Approximate values from a learned model for known or invented materials (not first-principles results)

Calculations on orthorhombic Ba3RuSe5 (Pnnm) with ML-r²SCAN yield an E_f of -1.6 eV per atom.
Calculations on the BaHfxTi1−xO3 (x = 0.75)–LaGaxY1−xO3 (x = 0.25) heterointerface grown on La0.5Bi0.5In0.5Lu0.5O3(001) with an ML model of a dielectric-dependent hybrid + spin-orbit coupling (remark: this method failed a lab check) yield a conduction band offset Ec(LaGa0.25Y0.75O3) − Ec(BaHf0.75Ti0.25O3) of 2.1 eV.